Estimated by a model fitted to DFT

surrogate HSE06 hybrid DFT gives a nearest-neighbor Mg_{C}–Ga_{Si} pair in 4H-SiC (P6_3mc) a binding energy (positive if they attract) (between neutral defects) of 1.99 eV.

ML-estimated HSE06 hybrid DFT gives a nearest-neighbor K_{i}–Zr_{Hf} pair in baddeleyite-type HfO2 a binding energy (positive if they attract) (Zr_Hf(0) + K_i(0) → Zr_Hf–K_i(0)) of 0.36 eV.

ML-predicted HSE06 hybrid DFT predicts that a nearest-neighbor Zn_{Ga}–Ge_{Ga} pair in wurtzite GaN (P6_3mc) has a binding energy (positive if they attract) (between neutral defects) of 3.38 eV.

ML-HSE06 hybrid DFT predicts that a nearest-neighbor Fe_{i}–La_{Al} pair in α-Al2O3 has a binding energy (positive if they attract) (Fermi level at the valence band's top) of -0.65 eV.